Every entry in this file is a machine-learned estimate of what the listed functional would return, not a calculated or measured result. Some random noise has been added.

In ML-estimated HSE06 hybrid DFT, the E_bind (neutral pair from neutral constituents, isolated defects minus complex) associated with the Co_Ti–Va_Ti complex in anatase TiO2 is about -0.4 eV.
Going by ML-estimated HSE06 hybrid DFT, the pair binding energy for neutral defects (positive means attraction) for Ga on Si's site next to interstitial B in zinc-blende SiGe (F-43m, an ordered alloy) should be about 1.40 eV.
The entry for the Au(111)/IrO2(110) (rutile type) interface after the addition of 0.87 ML of Mg (remark: not checked against measurements) records the ML-estimated r2SCAN meta-GGA work of separation after relaxation as about 2.7 J/m2.
For the Sb(0001)/Re-terminated ReB2(0001) (rhenium diboride type) interface after the addition of Cl at a dose of 1.0e15 cm^-2 (remark: this method has passed no lab check, and failed one on pairs that react), ML-estimated r2SCAN+rVV10 gives the film-substrate work of separation (including relaxation, with the impurity remaining on the surface where it is more stable) as 0.3 J/m2.
The ML-estimated HSE06 hybrid DFT result for the binding energy (positive if they attract) (between neutral defects) of a nearest-neighbor Li_{W}–Na_{i} pair in 2H-WSe2 is 1.33 eV.
At the ML-estimated HSE06 hybrid DFT level, the binding energy (positive if they attract) (between neutral defects) for a beryllium–zirconium defect pair (Be_W–Zr_W) in 2H-tungsten diselenide is 0.7 eV.
What does ML-estimated HSE06 hybrid DFT give for the total neutral-cluster binding energy of a single SeSn3V defect in Si-I? 5.0 eV.
Next is the dopant-decorated vacancy AsMg2V in Si (silicon) (remark: all defects neutral), where ML-estimated HSE06 hybrid DFT puts the total vacancy-dopant binding energy at 5.7 eV.
Note on W at an interstitial site located at the Si(110)/LaGe (relaxed from COD 7222537) boundary (remark: an idealized interface): segregation energy per atom (most stable interface position minus a position inside the semiconductor) with ML-estimated r2SCAN meta-GGA is -2.4 eV.
Going by ML-estimated r2SCAN meta-GGA, the segregation energy (energy change on moving the dopant from inside the semiconductor to its most stable interface site) for one Li atom in an interstitial position where NbPt2 meets Si(110) (remark: an idealized interface) should be -1.0 eV.
For the Mn_i defect at the junction of ZrGe2 and Ge(110) (remark: an idealized interface), the segregation energy (final minus initial energy as the dopant leaves the semiconductor interior for the best interface site) expected from ML-estimated r2SCAN meta-GGA is -2.4 eV.
ML-estimated HSE06 hybrid DFT predicts the complex binding energy for neutral defects (> 0 is attractive) for the hydrogen–scandium complex (H_i–Sc_i) in 4H-SiC to be 1.4 eV.
